# Approximate values from a learned model for materials that may not exist

Ca3V2O7 (Pc, monoclinic) | ML-r²SCAN and HSE06 | ε(0) 40.4
Ga2SiS (I-42d, tetragonal) | ML-r²SCAN | hole eff. mass 0.65 m₀